Source of all values: a machine-learned model estimating the named method's output, not calculations or measurements. Some random noise has been added.

For a defect pair of the iron interstitial and the oxygen interstitial in silicon-I, ML-HSE06 hybrid DFT gives the binding energy (positive if they attract) (between neutral defects) as 0.5 eV.
Note on the P(Si)-Hf(Ge) complex in zinc-blende Si0.5Ge0.5 (F-43m, atomically ordered alloy): Eb (positive means attraction) for neutral pair from neutral constituents with ML-HSE06 hybrid DFT is about 1.0 eV.
When the Ru_Ge–N_Si pair in zinc-blende SiGe (chemically ordered alloy) is treated with ML-HSE06 hybrid DFT, the binding energy (positive if they attract) (between neutral defects) is 1.8 eV.
ML-HSE06 hybrid DFT predicts the binding energy (neutral defects, positive means attraction) for a pair made of substitutional carbon and the tantalum interstitial in Si to be 0.2 eV.
Density functional theory with ML-HSE06 hybrid DFT puts the neutral-interstitial binding energy for the Cl_i defect held at a vacant site bordered by four Se in substitutional positions in α-Ge at about 1.80 eV.
The ML-HSE06 hybrid DFT data give the interstitial detachment energy (cost of moving the added interstitial far from the cluster, all species neutral) for an interstitial H atom trapped by the vacancy-dopant cluster Sb4V in diamond cubic Si (Fd-3m) as about 1.1 eV.
The interstitial binding energy (relative to the existing neutral cluster and a distant neutral interstitial, positive if bound) obtained with ML-HSE06 hybrid DFT for a single Ta interstitial attached to the vacancy-dopant cluster B4V in elemental silicon is 4.4 eV.
The binding energy (positive if they attract) (between neutral defects) obtained with ML-HSE06 hybrid DFT for C on Ge's site next to Hf on Ge's site in zinc-blende SiGe (F-43m, an ordered alloy) is 0.42 eV.
With ML-HSE06 hybrid DFT, the total cluster binding energy for a monovacancy with two Te and one Be substituted in its first shell in Ge (remark: all defects neutral) is 5.45 eV.
We consider the vacancy-centred P2In2V cluster in germanium, for which the ML-HSE06 hybrid DFT vacancy-dopant cluster binding energy (amount by which the neutral cluster lies below all its isolated neutral parts) is 4.78 eV.
